# Machine-learning estimates for materials that may not exist (not simulated directly)

Calculations on a-SiO₂/FrO_x/a-HfO₂ (3.6×10¹⁴ Fr atoms/cm² in the interlayer) with ML-r2SCAN meta-GGA (remark: a learned potential made the glass; this method failed a lab check; the HfO2 is largely crystalline) yield a change in threshold voltage of -2.003 V.
With ML-r2SCAN meta-GGA, we obtain for amorphous SiO2/HfO2 with an oxide layer of 75% Th and 25% Ga (remark: a learned potential made the glass; this method failed a lab check; the HfO2 is largely crystalline) a change in threshold voltage of -0.291 V.
Calculations on the a-SiO₂/a-HfO₂ heterostructure with a ternary oxide interlayer of 50 cation% Be and 50 cation% V at a cation sheet density of 10.9×10¹⁴ cm⁻² with ML-r2SCAN meta-GGA (remark: a learned potential made the glass; this method failed a lab check; the HfO2 is largely crystalline) yield a change in threshold voltage of -0.007 V.
With ML-r2SCAN meta-GGA, we obtain for a stack with a mixed oxide of barium (75%) and silicon (25%) between amorphous SiO₂ and amorphous HfO₂ (remark: a learned potential made the glass; this method failed a lab check; the HfO2 is largely crystalline) a change in threshold voltage of -1.109 V.
With ML-r2SCAN meta-GGA, we obtain for amorphous SiO2/HfO2 with an oxide layer of 75% Nd and 25% B (remark: a learned potential made the glass; this method failed a lab check; the HfO2 is largely crystalline) a change in threshold voltage of -0.478 V.
Calculations on a stack with a mixed oxide of barium (50%) and thorium (50%) between amorphous SiO₂ and amorphous HfO₂ with ML-r2SCAN meta-GGA (remark: a learned potential made the glass; this method failed a lab check; the HfO2 is largely crystalline) yield a change in threshold voltage of -0.938 V.
With ML-r2SCAN meta-GGA, we obtain for the a-SiO₂/a-HfO₂ heterostructure with a ternary oxide interlayer of 50 cation% Ga and 50 cation% Sm at a cation sheet density of 3.6×10¹⁴ cm⁻² (remark: a learned potential made the glass; this method failed a lab check; the HfO2 is largely crystalline) a change in threshold voltage of -0.249 V.
Calculations on a stack with a mixed oxide of radium (50%) and thorium (50%) between amorphous SiO₂ and amorphous HfO₂ with ML-r2SCAN meta-GGA (remark: a learned potential made the glass; this method failed a lab check; the HfO2 is largely crystalline) yield a change in threshold voltage of -0.789 V.